# Output of a DFT surrogate for materials that may not exist

| crystal | symmetry | method | remark | result |
|---|---|---|---|---|
| non-crystalline Ge₀.₈₅Ti₀.₁₅O₂ | - | ML-r2SCAN with HSE06's shift | a learned potential made the glass; this method failed a lab check | estimated Tauc-plot optical bandgap 4.97 eV |
| TiAl (101) coating on ZrSiO₄ (101) | - | ML-r2SCAN+rVV10 with HSE06 band edges | - | Schottky barrier height for electrons 2.05 eV |
| P212121 BaSiO3(001) on Pnma YScO3(110) | - | ML-r2SCAN+rVV10 with HSE06 band edges | - | VBM of BaSiO₃ relative to YScO₃ -1.07 eV |
| CoPuGe₂ | #11 | ML-r²SCAN | - | incompressibility 102 GPa |